Surrogate-model predictions

Task: estimate the ML-r2SCAN+rVV10 result for Pm-3n Nb3Sn(100) on R-3c InF3(10-14) (remark: this method failed a lab check: work of separation).
Answer: work of separation 2.56 J/m²

Q: What does ML-r2SCAN+rVV10 give for Cmcm YSi(111) on Fm-3m NaBr(110) (remark: this method failed a lab check: work of separation)?
A: The work of separation is 0.54 J/m².

Task: estimate the ML-r2SCAN+rVV10 result for Fd-3m SrPd2(110) on R-3m KYS2(10-14) (remark: this method failed a lab check: work of separation).
Answer: work of separation 1.22 J/m²

Task: estimate the ML-r2SCAN+rVV10 result for a cubic LuMg (100)/orthorhombic SrHfO3 (010) stack (remark: this method failed a lab check: work of separation).
Answer: work of separation 1.9 J/m²

Task: estimate the ML-r2SCAN+rVV10 result for a cubic MgPd (110)/fcc Cu (111) stack.
Answer: work of separation 2.89 J/m²

Task: estimate the ML-r2SCAN+rVV10 result for Fd-3m LuRh2(100) on P-3m1 Sb2Te(0001).
Answer: work of separation 2.51 J/m²

Task: estimate the ML-r2SCAN+rVV10 result for the B-terminated Mo2B (001) (CuAl2 structure)–Rh (111) interface (remark: this method has passed no lab check, and failed one on pairs that react).
Answer: work of separation 5 J/m²

Task: estimate the ML-r2SCAN+rVV10 result for a face-centered cubic Pt (111)/α-Co2Si (100) stack.
Answer: work of separation 4.32 J/m²

Q: What does ML-r2SCAN+rVV10 give for the TiC (110) (rock salt structure)–Ag (111) interface (remark: this method has passed no lab check, and failed one on pairs that react)?
A: The work of separation is 2.46 J/m².

Task: estimate the ML-r2SCAN+rVV10 result for Cmcm TaB(001) on P63/mmc Er(0001).
Answer: work of separation 3.69 J/m²

Q: What does ML-r2SCAN+rVV10 give for a cubic Mo3Si (111)/hexagonal Sc2O2S (0001) stack (remark: this method failed a lab check: work of separation)?
A: The work of separation is 1.95 J/m².

Q: What does ML-r2SCAN+rVV10 give for a rhombohedral MnTiO3 (0001)/rhombohedral B (10-11) stack?
A: The work of separation is 2.85 J/m².

Q: What does ML-r2SCAN+rVV10 give for Cmcm TiSi2(010) on Pnma BaH2(001) (remark: this method failed a lab check: work of separation)?
A: The work of separation is 1.55 J/m².

Q: What does ML-r2SCAN+rVV10 give for a cubic CaF2 (110)/SiC (110) (F-43m) stack?
A: The work of separation is 1.24 J/m².

Task: estimate the ML-r2SCAN+rVV10 result for a tetragonal TaRu (111)/cubic TaC (100) stack.
Answer: work of separation 3.32 J/m²

Q: What does ML-r2SCAN+rVV10 give for a spinel ZnCr2O4 (110)/cubic Cu3NbSe4 (110) stack?
A: The work of separation is 1.26 J/m².